Estimates for ideal, clean interfaces

| crystal | method | remark | work of separation [J m⁻²] |
|---|---|---|---|
| ZrMo₂(100)/V₃Sn(100) | ML-predicted r²SCAN+rVV10 | - | 4.65 |
| film of Ba(110) on Nb-terminated NbB₂(0001) | ML-predicted r²SCAN+rVV10 | this method has passed no lab check, and failed one on pairs that react | 1.82 |
| BiAlO₃(112̄0)/Na₂PtO₂(001) | ML-predicted r²SCAN+rVV10 | - | 1.19 |
| film of Ba(110) on LiAlO₂(100) | ML-predicted r²SCAN+rVV10 | this method failed a lab check: a work of adhesion's change between two substrates | 0.35 |
| Cu₃Al(100)/trigonal SiO₂(011̄1) | ML-predicted r²SCAN+rVV10 | this method failed a lab check: work of separation | 1.43 |
| Fm-3m VN(100) on P-3m1 Co2AlSi2(01-11) | ML-predicted r²SCAN+rVV10 | - | 1.67 |
| WN(0001)/Ta₂N(0001) | ML-predicted r²SCAN+rVV10 | - | 6.76 |
| Ta₂O₅(110)/LiBr(100) | ML-predicted r²SCAN+rVV10 | - | 0.62 |
| film of Be(0001) on WO₃(001) | ML-predicted r²SCAN+rVV10 | this method failed a lab check: a work of adhesion's change between two substrates | 1.53 |
| Mo₃Ge(100)/Sr₂SnS₄(100) | ML-predicted r²SCAN+rVV10 | this method failed a lab check: work of separation | 1.49 |
| Mg(101̄1)/TiO₂(101) (I4₁/amd) | ML-predicted r²SCAN+rVV10 | this method failed a lab check: work of separation | 1.46 |
| SnO₂(110)/Rb₂PtCl₆(110) | ML-predicted r²SCAN+rVV10 | - | 0.4 |
| SrRuO₃(100)/PtSe₂(0001) | ML-predicted r²SCAN+rVV10 | - | 0.92 |
| CuSbS₂(001)/Sr₂ZnN₂(001) | ML-predicted r²SCAN+rVV10 | - | 0.91 |
| Te(101̄0)/cubic CuI(100) | ML-predicted r²SCAN+rVV10 | - | 0.33 |
| Sc₂C(0001)/MoC(101̄0) | ML-predicted r²SCAN+rVV10 | - | 4.74 |